Properties predicted by machine learning for known or invented materials

| crystal | symmetry | theory | worst-axis ρ<sub>0λ</sub> [×10⁻¹⁶ Ω m²] |
|---|---|---|---|
| Zr6SiAg4Te10 | P-3m1 | ML-r2SCAN+rVV10 | 111 |
| SnNi<sub>2</sub>Co<sub>2</sub> | P4<sub>2</sub>/mnm | ML-DFT-r2SCAN | 15.0 |
| PdLa<sub>2</sub>Si<sub>3</sub> | Fmmm | ML-DFT-r2SCAN | 30.0 |
| Cu<sub>10</sub>Mn<sub>2</sub>Zr<sub>3</sub>Sr<sub>4</sub> | P2<sub>1</sub>/m | ML-DFT-r2SCAN | 65 |
| NiFeNb<sub>4</sub>AsP<sub>4</sub> | P6<sub>3</sub>mc | ML-r2SCAN+rVV10 | 50.0 |
| La3Pt2In7 | Cmmm | ML-DFT-r2SCAN | 52 |
| Ca5Y7Pd4Pb2 | P1 | ML-DFT-r2SCAN | 56 |
| In<sub>3</sub>Ir | P4<sub>2</sub>/mnm | ML-DFT-r2SCAN | 65 |
| YNiTi<sub>4</sub>N<sub>2</sub> | P-6m2 | ML-DFT-r2SCAN | 36.2 |
| PdYSb | P4/nmm | ML-DFT-r2SCAN | 184 |
| InAuAl | P-62m | ML-DFT-r2SCAN | 15.5 |
| Co<sub>2</sub>CuCa<sub>8</sub> | Cm | ML-DFT-r2SCAN | 62 |
| In<sub>4</sub>Ag<sub>2</sub>Zr<sub>3</sub> | C2/m | ML-DFT-r2SCAN | 38.0 |
| GaPdMg<sub>3</sub> | Pmmn | ML-DFT-r2SCAN | 15.3 |
| AgNbHf<sub>4</sub>N<sub>4</sub> | P-3m1 | ML-DFT-r2SCAN | 45.8 |
| Zn<sub>4</sub>AgRhBa<sub>2</sub> | Amm2 | ML-DFT-r2SCAN | 33.7 |